At the ML-r2SCAN+rVV10 with HSE06 band edges level, P4/nmm TmOI(001) on R-3m Sr2NI(10-11) (remark: 4f levels left out) shows a valence-band edge of TmOI above that of Sr2NI of -2.47 eV.
According to ML-r2SCAN+rVV10 with HSE06 band edges, the BaTi2O5(10-1)/AgLaOS(001) heterojunction has a valence-band edge of BaTi2O5 above that of AgLaOS of -1.87 eV.
According to ML-r2SCAN+rVV10 with HSE06 band edges, the Si3Ge(112) [diamond structure (110)]/Mg2PN3(100) heterojunction has a valence-band edge of Si3Ge above that of Mg2PN3 of 1.76 eV.
At the ML-r2SCAN+rVV10 with HSE06 band edges level, the BaHfN2(001)/BaSnO3(100) heterojunction shows a valence-band edge of BaHfN2 above that of BaSnO3 of 1.73 eV.
According to ML-r2SCAN+rVV10 with HSE06 band edges, the SnS2(0001)/ZrS2(0001) heterojunction has a valence-band edge of SnS2 above that of ZrS2 of -0.45 eV.
At the ML-r2SCAN+rVV10 with HSE06 band edges level, the rhombohedral Al2O3(0001)/LaSb5O12(10-14) heterojunction shows a valence-band edge of Al2O3 above that of LaSb5O12 of 0.25 eV.
At the ML-r2SCAN+rVV10 with HSE06 band edges level, the ThO2(111)/Li2ZrF6(10-10) heterojunction shows a valence-band edge of ThO2 above that of Li2ZrF6 of 3.66 eV.
At the ML-r2SCAN+rVV10 with HSE06 band edges level, the SnO(001)/KI(100) heterojunction shows a valence-band edge of SnO above that of KI of 1.81 eV.
At the ML-r2SCAN+rVV10 with HSE06 band edges level, the Ge(100)/CaPtO3(010) heterojunction shows a valence-band edge of Ge above that of CaPtO3 of 1.84 eV.
At the ML-r2SCAN+rVV10 with HSE06 band edges level, P-4m2 CdZnTe2(100) [zincblende (110)] on I-42d MgGeP2(110) shows a valence-band edge of CdZnTe2 above that of MgGeP2 of 0.39 eV.
According to ML-r2SCAN+rVV10 with HSE06 band edges, the AlAs(110)/SrP(10-10) heterojunction has a valence-band edge of AlAs above that of SrP of -0.63 eV.
According to ML-r2SCAN+rVV10 with HSE06 band edges, the ScPO4(110)/RuP2(010) heterojunction has a valence-band edge of ScPO4 above that of RuP2 of -3.39 eV.
At the ML-r2SCAN+rVV10 with HSE06 band edges level, the BaWO4(001)/Si(100) heterojunction, lattice match 2 shows a valence-band edge of BaWO4 above that of Si of -4.60 eV.
At the ML-r2SCAN+rVV10 with HSE06 band edges level, the Tb2O2Te(101)/Cu2HgSiTe4(110) heterojunction, lattice match 2 (remark: 4f levels left out) shows a valence-band edge of Tb2O2Te above that of Cu2HgSiTe4 of 0.06 eV.
According to ML-r2SCAN+rVV10 with HSE06 band edges, P4/nmm BiOF(001) on I41/a SrMoO4(001) has a valence-band edge of BiOF above that of SrMoO4 of 0.44 eV.
According to ML-r2SCAN+rVV10 with HSE06 band edges, the WSe2(0001)/AlInN2(010) [wurtzite (10-10)] heterojunction has a valence-band edge of WSe2 above that of AlInN2 of 0.58 eV.
At the ML-r2SCAN+rVV10 with HSE06 band edges level, the Ca2Si(011)/InP(110) heterojunction shows a valence-band edge of Ca2Si above that of InP of 0.89 eV.
According to ML-r2SCAN+rVV10 with HSE06 band edges, the Sr3P2O8(01-12)/In6WO12(11-20) heterojunction has a valence-band edge of Sr3P2O8 above that of In6WO12 of -0.48 eV.
According to ML-r2SCAN+rVV10 with HSE06 band edges, the PbSe(100)/Zn3Mo2O9(10-2) heterojunction has a valence-band edge of PbSe above that of Zn3Mo2O9 of 2.65 eV.
At the ML-r2SCAN+rVV10 with HSE06 band edges level, Fm-3m PbSe(110) on R-3m Bi2Se3(0001) shows a valence-band edge of PbSe above that of Bi2Se3 of 1.04 eV.
At the ML-r2SCAN+rVV10 with HSE06 band edges level, the ZnSb(010)/SnSe2(0001) heterojunction shows a valence-band edge of ZnSb above that of SnSe2 of 1.00 eV.
At the ML-r2SCAN+rVV10 with HSE06 band edges level, R-3m RbErO2(0001) on F-43m BP(111)B (remark: 4f levels left out) shows a valence-band edge of RbErO2 above that of BP of -0.02 eV.
According to ML-r2SCAN+rVV10 with HSE06 band edges, the LiNbO2(0001)/Sr2TiO4(001) heterojunction has a valence-band edge of LiNbO2 above that of Sr2TiO4 of 2.70 eV.
At the ML-r2SCAN+rVV10 with HSE06 band edges level, Pnnm PtO2(110) on Pm-3m BaZrO3(100) shows a valence-band edge of PtO2 above that of BaZrO3 of 0.34 eV.